A fitted model's guesses for materials that may not exist (not calculations)

Within ML-r²SCAN+rVV10, KGaSnSi4P2 in P3m1 is found to have an effective hole mass of 0.42 m_0. Within ML-r²SCAN+rVV10, a-In0.57Sn0.38Zr0.05O1.72 (remark: a learned potential made the glass) is found to have a ρ of 6.69 g/cm^3. Cu2PtCl6 in R-3 was studied in ML-r²SCAN+rVV10, where its average electron effective mass equals 2.00 m_0. Within ML-r²SCAN, V3Rh on InP(001) is found to have a specific interfacial energy of 0.30 J m⁻². Cu(001)/molybdite-type MoO3(100) was studied in ML-r²SCAN+rVV10 (remark: this method failed a lab check), where its work of separation (WoS) equals 1.05 J m⁻². The (B_O + O_B) defect complex in Ag3B5O9 in P212121 (charge: 0) was studied in ML-r²SCAN, where its formation energy of a close antisite pair equals 9.72 eV. SrDy2O4 in Fd-3m was studied in ML-r²SCAN, where its electronic part of the relative permittivity at the r²SCAN level equals 3.56. the junction between PbHfxGe1−xO3 (x = 0.5) and LaAlO3, strained to BaSn0.25Ti0.75O3 (001) was studied in an ML model of a dielectric-dependent hybrid+SOC (remark: this method failed a lab check), where its ΔEv (PbHf0.5Ge0.5O3 relative to LaAlO3) equals 0.65 eV. Within ML-r²SCAN, Er2Zn2O5 in C2/c is found to have a compression modulus of 142 GPa. Within ML-r²SCAN, the (Ca_Bi + Bi_Ca) defect complex in CaBiSiS4 in P4/nnc (charge: 0) is found to have a formation energy of a close antisite pair of 0.82 eV. BaLaAgTe2S in Cmcm was studied in ML-r²SCAN+rVV10 (remark: without LO-TO splitting), where its highest phonon wavenumber at q = 0 (without LO–TO splitting) equals 234 1/cm. a-SiO2/(W,Ti)Ox/a-HfO2 (W:Ti = 75:25 in the interlayer) was studied in ML-r²SCAN (remark: a learned potential made the glass; this method failed a lab check; the HfO2 is largely crystalline), where its threshold voltage shift equals -0.191 V. La3Bi5O12 in I-43m was studied in ML-r²SCAN, where its average electron effective mass equals 3.1 m_0. Im-3m Ra(110) on I4/mcm Zr2Ni(110) was studied in ML-r²SCAN+rVV10 (remark: this method failed a lab check), where its work of interfacial separation equals 1.49 J m⁻². Within ML-r²SCAN+rVV10, a dilute solid solution of cobalt in Sb in R-3m is found to have a solution energy relative to the elemental solute of 1.56 eV. La2Si in Pnma was studied in ML-r²SCAN, quasi-harmonic to first order, where its r²SCAN orientation-averaged coefficient of linear thermal expansion at room temperature equals 10.6 ×10⁻⁶ K⁻¹. the AgCd2GaSe4 (110) surface in Pmn21 was studied in ML-r²SCAN+rVV10, where its ionization energy equals 5.84 eV. R-3m MgAl2Se4(0001) on P63mc MgTe(10-10) was studied in ML-r²SCAN+rVV10 with HSE06 band edges, where its ΔEv (MgAl2Se4 relative to MgTe) equals 0.39 eV. amorphous silicon yttrium titanium oxynitride (Y/(Si+Y+Ti) = 0.28, Ti/(Si+Y+Ti) = 0.03, N/(N+O) = 0.12) was studied in ML-r²SCAN (remark: a learned potential made the glass), where its form. energy equals -2.92 eV per atom. Within ML-PBEsol+SOC, Ta5N4 in I4/m is found to have a ρ(300 K) of 41.5 μΩ cm. Within ML-r²SCAN, MgIn2SiAs4 in I-42m (remark: without LO-TO splitting) is found to have a highest phonon wavenumber at q = 0 (without LO–TO splitting) of 384 1/cm. Hf2Ga on In2AsP(001) was studied in ML-r²SCAN with HSE06 band edges (remark: this method failed a lab check), where its n-type Schottky barrier height equals -0.07 eV. Within ML-r²SCAN, CsTlGe3Cl2F8 in P422 is found to have an average electron effective mass of 1.09 m_0. Within ML-r²SCAN0, Mg3CdSe4 in P-43m (remark: without LO-TO splitting) is found to have a highest phonon wavenumber at q = 0 (without LO–TO splitting) of 302 1/cm.